crystal	space group	system	functional	result
(100)-oriented Al2MgSiP4 surface	Pmc2_1, No. 26	-	ML-r2SCAN+rVV10	E_surf 1.03 J m-2
Al2ErCo5B2	P4/mbm, No. 127	neutral Al vacancy (VAl), Al-rich	ML-r2SCAN	formation energy 3.28 eV